Neural-network predictions for materials that may not exist (not first-principles results):

| compound | symmetry | theory | vibrational free energy F$_{vib}$ at T = 298 K [meV/atom] |
|---|---|---|---|
| Np2ZrS5 | Pnma | ML-DFT-r2SCAN | -15 |
| Cs2CdCl4 | Pnma | ML-r2SCAN+rVV10 | -73 |
| La2AgInS5 | Cmc21 | ML-r2SCAN+rVV10 | -27 |
| Zr$_{2}$GeSi | P2$_{1}$/m | ML-DFT-r2SCAN | 1 |
| magnesium lanthanum tin oxide (MgLa$_{2}$SnO$_{6}$) | R3 | ML-DFT-r2SCAN | 27 |
| CuBSiSe4 | P-1 | ML-DFT-r2SCAN | -3 |
| PbInIO6 | P312 | ML-DFT-r2SCAN | 27 |
| Sr3PbS4 | P4/mmm | ML-r2SCAN+rVV10 | -33 |